* Mn3Te2MoPO13 in R-3: ML-r²SCAN+U gravimetric heat capacity at constant volume (298 K) 0.487 J/(g K)
* Fe-Nb-Ta-Si metallic glass (15 at.% Nb, 12 at.% Ta and 10 at.% Si, balance Fe): ML-r2SCAN (remark: a learned potential made the glass) bond length (mean) 2.689 Å